Surrogate-model predictions

ML-HSE06 run on polar orthorhombic HfO2, complex of a Zr atom occupying a Hf site and an extra, interstitial Mn atom finished: energy gain upon Zr_Hf(0) + Mn_i(0) → Zr_Hf–Mn_i(0) = 0.09 eV
ML-estimated HSE06 run on 3C-SiC (F-43m), complex of a N atom occupying a Si site and an extra, interstitial F atom finished: complex binding energy for total charge +2 = 0.62 eV